Compound & Space group & Theory & First (lowest) plasmon energy [eV] \\
\hline
Ca3AuZn & C2/m & ML-DFT (r2SCAN) & 9.4 \\
LaGa$_{7}$Si$_{2}$Pd$_{4}$ & Amm2, No. 38 & ML-DFT (r2SCAN) & 14.4 \\